Estimates, from a fitted model

For each compound: ML-estimated Debye temperature θ_D [K]; ML-estimated average volume per atom [Å³]; ML-estimated enthalpy of formation [eV/atom]; ML-estimated thermal conductivity λ [W m⁻¹ K⁻¹]
Au5InS 130 18.28 -0.10 19.4
Mn7Ta 410 12.82 -0.08 10.2
BaCrFeSb2 220 25.2 -0.48 1.84
AlCeI 180 31.0 -1.11 2.64
YMg2Pd0.2Cu8.8 320 14.50 -0.16 48.6
Ta3Si 280 16.65 -0.35 12.5
Ni0.85V1.94Ti0.06Se4 270 17.91 -0.77 2.36
Pt0.14Rh0.86 430 13.95 -0.01 120
As2Ge2Y5 310 24.2 -1.27 2.19
As2CoMgO7 460 11.72 -1.81 3.40
Se0.7In0.3 170 27.4 -0.45 0.79
Mo5Ge0.66As2.34 380 15.48 -0.22 7.8
Ba3IrNiO6 290 15.40 -2.19 1.83
Sm(Sb3Ru)4 260 23.3 -0.35 2.30
cubic PPtTb (F-43m) 260 19.01 -1.37 11.4
Ta0.86Hf0.14 240 18.70 -0.03 29.0